Machine-learning estimates, not calculations

With surrogate DFT (r2SCAN), we obtain for interstitial Ru diffusion in monoclinic hafnium dioxide (net charge 0) a migration barrier of 2.62 eV.